Estimated by a model fitted to DFT

surrogate r²SCAN+rVV10 predicts that Co2AlSi2(01-11) [P-3m1] on top of AgCuS(010) [Cmcm] (remark: this method failed a lab check: work of separation) has a work of separation of 1.8 J/m².

surrogate r²SCAN+rVV10 gives ErSb(100) [Fm-3m] on top of Pt(110) [Fm-3m] a work of separation of 3.2 J/m².

surrogate r²SCAN+rVV10 gives TiSi2(010) [Cmcm] on top of CoAl(100) [Pm-3m] a work of separation of 5.6 J/m².

surrogate r²SCAN+rVV10 gives PbSe(111) [Fm-3m] on top of CdS(11-20) [P63mc] a work of separation of 0.4 J/m².

surrogate r²SCAN+rVV10 gives Pm(0001) [P63/mmc] on top of ScB12(100) [Fm-3m] a work of separation of 3.5 J/m².

surrogate r²SCAN+rVV10 predicts that P-6m2 MoP(0001) on R-3 YI3(0001) (remark: this method failed a lab check: work of separation) has a work of separation of 0.7 J/m².

surrogate r²SCAN+rVV10 gives Zr2N2S(0001) [P63/mmc] on top of Li2S(111) [Fm-3m] a work of separation of 0.4 J/m².

surrogate r²SCAN+rVV10 gives Ag(111) on BN(0001) (layered boron nitride structure) (remark: this method failed its lab check) a work of separation of 0.4 J/m².

surrogate r²SCAN+rVV10 predicts that V3B4(001) [Immm] on top of Mg(10-10) [P63/mmc] has a work of separation of 2.7 J/m².

surrogate r²SCAN+rVV10 predicts that AlP(110) [F-43m] on top of La4Ti3O12(0001) [R-3] has a work of separation of 0.7 J/m².

surrogate r²SCAN+rVV10 gives KAgO(110) [I4/mmm] on top of BaMoO4(101) [I41/a] a work of separation of 0.7 J/m².

surrogate r²SCAN+rVV10 predicts that AcH2(111) [Fm-3m] on top of Ti3SiC2(0001) [P63/mmc] has a work of separation of 2.2 J/m².

surrogate r²SCAN+rVV10 gives MnPt(001) [P4/mmm] on top of CdSnAs2(100) [I-42d] (remark: this method failed a lab check: work of separation) a work of separation of 2.1 J/m².

surrogate r²SCAN+rVV10 predicts that Fm-3m Pt(100) on P63/mmc Pr(0001) has a work of separation of 4.7 J/m².

surrogate r²SCAN+rVV10 predicts that In(110) [I4/mmm] on top of TiRu(110) [Pm-3m] has a work of separation of 2.6 J/m².

surrogate r²SCAN+rVV10 gives Cs2SnCl6(111) [Fm-3m] on top of CaMg2N2(0001) [P-3m1] a work of separation of 0.6 J/m².

surrogate r²SCAN+rVV10 predicts that ZnAl2O4(110) [Fd-3m] on top of MgO(100) [Fm-3m] has a work of separation of 1.1 J/m².

surrogate r²SCAN+rVV10 predicts that ScB2(11-20) [P6/mmm] on top of TaN(10-11) [P-62m] has a work of separation of 3.7 J/m².

surrogate r²SCAN+rVV10 gives Co2FeAl(111) [Fm-3m] on top of Ti5Si4(100) [P41212] a work of separation of 4.8 J/m².

surrogate r²SCAN+rVV10 gives Ba2CaWO6(101) [I4/m] on top of AlN(0001)A [P63mc] a work of separation of 2.4 J/m².

surrogate r²SCAN+rVV10 predicts that Ca4Al6O13(100) [I-43m] on top of Sr3Ti2O7(001) [I4/mmm] has a work of separation of 1.3 J/m².

surrogate r²SCAN+rVV10 predicts that the interface between AgMg(110) and MgCO3(10−14) (remark: this method failed a lab check: a work of adhesion's change between two substrates) has a work of separation of 0.5 J/m².

surrogate r²SCAN+rVV10 predicts that Ta(110) [Im-3m] on top of IrO2(100) [P42/mnm] has a work of separation of 5.6 J/m².

surrogate r²SCAN+rVV10 gives FeAl6(100) [Cmcm] on top of TaB2(10-11) [P6/mmm] a work of separation of 2.5 J/m².

surrogate r²SCAN+rVV10 predicts that Ni3C(11-23) [R-3c] on top of In(110) [I4/mmm] has a work of separation of 2.6 J/m².

surrogate r²SCAN+rVV10 predicts that CuPN2(100) [I-42d] on top of WSe2(0001) [P63/mmc] has a work of separation of 0.5 J/m².

surrogate r²SCAN+rVV10 gives Sr3GaN3(0001) [P63/m] on top of BaF2(111) [Fm-3m] a work of separation of 0.9 J/m².

surrogate r²SCAN+rVV10 predicts that Sr3SnO(100) [Pm-3m] on top of Pb3O4(100) [Pbam] (remark: this method failed a lab check: work of separation) has a work of separation of 2.8 J/m².

surrogate r²SCAN+rVV10 gives TiRu(110) [Pm-3m] on top of AgGaTe2(101) [I-42d] (remark: this method failed a lab check: work of separation) a work of separation of 2.2 J/m².

surrogate r²SCAN+rVV10 gives Sn(101) [I41/amd] on top of TaB(001) [Cmcm] a work of separation of 2.7 J/m².

surrogate r²SCAN+rVV10 gives GaSe(0001) [P-6m2] on top of AlGaN2(110) [Pmc21] [wurtzite (10-10)] a work of separation of 0.4 J/m².

surrogate r²SCAN+rVV10 predicts that Co2B(110) [I4/mcm] on top of Tc(10-10) [P63/mmc] has a work of separation of 5 J/m².